Estimates from a network trained on simulations for possibly hypothetical materials:

crystal	space group	method	predicted band gap [eV]
MoSe₄	P4/mcc	ML-DFT-HSE06	0.00